formula & space group & system & theory & remark & result \\
\hline
B8Co3Nb & Cc, no. 9 & - & ML-r²SCAN+U & - & G-modulus 174 GPa \\
amorphous Al75Nb19La6 oxide & - & - & ML-r²SCAN+rVV10 & a learned potential made the glass & ρ 3.89 g/cc \\
AuHf3Ni2Pd3 & P-62m, no. 189 & - & ML-DFT-r2SCAN & - & ωp 3.52 eV \\
Sc5Si3 on Si(110), with segregated Zr & - & - & ML-DFT-r2SCAN & - & interface energy E_int 0.22 J m⁻² \\
BiCl3NO3Rb & P21/c, no. 14 & - & ML-DFT-r2SCAN & - & bulk modulus B 15.9 GPa \\
Fm-3m SrO(100) on R-3m Ba3V2O8(0001), fit 2 & - & - & ML-r²SCAN+rVV10 with HSE06 band edges & - & valence band offset of the film with respect to the substrate 1.53 eV \\
Mg2NiS & P-3m1, no. 164 & - & ML-DFT-r2SCAN & - & G-modulus 28.9 GPa \\
In0.875Ga0.125As0.25P0.75/In0.5625Ga0.4375As0.625P0.375 interface, strained to InSb (001) & - & - & ML-HSE06 with spin–orbit coupling & this method failed a lab check & conduction band offset of the second layer with respect to the first layer -0.11 eV \\
a-Y0.98Sr0.02O1.217N0.182 & - & - & ML-DFT-r2SCAN & a learned potential made the glass & ΔE_form -3.10 eV atom⁻¹ \\
fcc Ni(100)/sulvanite-type Cu3VSe4(110), coincidence cell 2 & - & - & ML-r²SCAN+rVV10 & this method failed a lab check & work of separation per unit area 2.05 J m⁻² \\
Ru(0001) on SrO(001) (rock salt structure) & - & - & ML-r²SCAN+rVV10 with HSE06 band edges & - & n-type Schottky barrier height 2.47 eV \\
Fe2In5Ta & I4/mmm, no. 139 & (101) surface plane & ML-DFT-r2SCAN & - & E_surf 0.85 J m⁻² \\
Zr2Rh on N-terminated diamond(001) & - & - & ML-r²SCAN with HSE06 band edges & this method failed a lab check & n-type Schottky barrier height 3.59 eV \\
lanthanum trifluoride (LaF3) & Pnma, no. 62 & interstitial copper (Cu_i) & ML-r²SCAN with HSE06 band edges & further charges may be stable & (0/+1) donor level above the valence band 6.81 eV \\
interface between Zr(0001) and CoSi(110) & - & - & ML-r²SCAN+rVV10 & this method failed a lab check & interface separation energy 3.97 J m⁻² \\
P4Sb2Zn3 & P21/c, no. 14 & - & ML-DFT-HSE06 & - & predicted band gap Eg 1.04 eV \\
Pu6GaSb & Pm-3 & (201) surface & ML-DFT-r2SCAN & - & E_surf 0.97 J m⁻² \\
AgCr3Li2S12Ti3 & R3m, no. 160 & - & ML-DFT-r2SCAN & - & electron band mass 1.29 mₑ \\
YPt2 on CdZnTe2(001) & - & - & ML-DFT-r2SCAN & - & interface energy E_int 0.30 J m⁻² \\
Ca7Mg7O44Ti15 & R-3, no. 148 & (0001) surface plane, from the bulk band edges & ML-DFT-HSE06 & - & E_vac − E_VBM 6.39 eV \\
CaCuFO & P4/nmm, no. 129 & copper-site tellurium (Te_Cu) & ML-r²SCAN with HSE06 band edges & further charges may be stable & (-1/0) acceptor level above the valence band 1.92 eV \\
amorphous 44.3Y2O3·47.3TeO2·8.4Al2O3 & - & - & ML-DFT-r2SCAN & a learned potential made the glass & ΔE_form -2.87 eV atom⁻¹ \\
Zr2Ni on ZnO(0001) & - & - & ML-DFT-r2SCAN & - & interface energy E_int -5.75 J m⁻² \\
KSmO2 & R-3m & - & ML-DFT-HSE06 & - & electronic contribution to the dielectric constant 3.31 \\
interface between Zn(0001) and Mo-ended Mo2B(001) & - & - & ML-r²SCAN+rVV10 & this method failed a lab check & interface separation energy 3.33 J m⁻² \\
In2P2Sr & P21/m, no. 11 & (001) surface plane & ML-DFT-r2SCAN & - & E_surf 0.64 J m⁻² \\
AuSn on Si(111) & - & - & ML-DFT-r2SCAN & - & interface energy E_int 0.60 J m⁻² \\
tetragonal BaO2(001)/cubic InP(110) & - & - & ML-r²SCAN+rVV10 & this method failed a lab check & work of separation per unit area 0.51 J m⁻² \\
Be9Cd2HgSe12 & P21/m, no. 11 & pair of Be_Hg and Hg_Be antisite defects, charge: 0 & ML-r²SCAN+rVV10 & - & formation energy of a close antisite pair -0.03 eV \\
In2Mg2S5 & P-3m1, no. 164 & - & ML-DFT-r2SCAN & - & G-modulus 16.6 GPa \\
NiPt2Sb2Sn & P63/mmc, no. 194 & (10-10) surface plane & an ML model of the study of adsorption in HSE06+D4 (starting from r²SCAN's structures) & - & HSE06+D4 adsorption energy of hydrogen -0.45 eV \\
MgO5Sn2 & P-1, no. 2 & 300 K & ML-DFT-r2SCAN & - & lattice thermal conductivity κl in the absence of isotopic disorder 6.2 W/mK \\